These notes report only estimates from a machine-learned model of what the named methods would give, not calculations or measurements. Some random noise has been added.

The table lists the ML-HSE06 neutral binding energy (referenced to the two isolated neutral defects, positive if pairing is favoured) for a single Na interstitial and interstitial S side by side in HfZrO4 (Pc) as 3.5 eV.
The ML-HSE06 result for the pair binding strength (energy by which the neutral pair lies below its separate neutral constituents) of the Cl-on-O substitution next to the Ru_i defect in bixbyite Sc2O3 is -0.76 eV.
In ML-HSE06, the pair dissociation energy (energy needed to split the neutral pair into isolated neutral defects) associated with bixbyite Sc2O3 containing S substituting for O and a vacancy on the Sc sublattice as nearest neighbours is 2.7 eV.
If ML-HSE06 is used for the Au-on-Ga substitution and the O vacancy side by side in β-Ga2O3, the resulting pair stabilization energy (energy saved by combining two neutral defects into a neutral complex) is 3.7 eV.
The ML-HSE06 functional places the pairwise binding energy for a pair of adjacent defects in hexagonal La2O3 comprising S occupying one O site and an extra Ni atom between lattice sites (remark: all defects neutral) at 0.0 eV.
Result for Cu at an interstitial site immediately neighbouring Zr on the Zn sublattice in zinc-blende ZnSe, ML-HSE06 level, defect binding energy (pair and separate parts all uncharged, positive means bound): 1.4 eV.
Note that the ML-HSE06 defect-defect binding energy for ZnS containing interstitial Mo and the Li_Zn substitutional defect as nearest neighbours (remark: all defects neutral) is about 3.85 eV.
System: an added Al atom on top of the layer adjacent to the B adatom in monolayer MoS2; functional: ML-HSE06; association energy (energy released on pairing, with all species neutral): 1.5 eV.
Within ML-HSE06, the pairing energy (isolated neutral defects minus neutral pair, positive if bound) for the Pt interstitial adjacent to Cr at a site normally held by Zr in ZrSiO4 comes to 5.6 eV.
The ML-HSE06 data give the neutral-state binding energy for an interstitial Zn atom as a nearest neighbour of the Ag interstitial in SnO2 (P42/mnm) as 0.45 eV.
Within ML-HSE06, the pair dissociation energy (energy needed to split the neutral pair into isolated neutral defects) for the C-on-O substitution and S on the O sublattice in adjacent positions in the rutile TiO2 lattice comes to 0.8 eV.
Question: For a complex of the F_N substitutional defect and one Li atom in an interstitial position at nearest-neighbour separation in GaN (P63mc), what is the neutral binding energy (referenced to the two isolated neutral defects, positive if pairing is favoured) in ML-HSE06? Answer: 0.8 eV.
If you need the neutral-pair binding energy for the Ge-on-Ga substitution adjacent to a single O interstitial in zinc-blende GaSb, ML-HSE06 gives 0.8 eV.
Property: defect-defect binding energy; system: a single H interstitial with Zr at an interstitial site as its nearest neighbour in BAs (remark: all defects neutral); ML-HSE06 value: 2.1 eV.
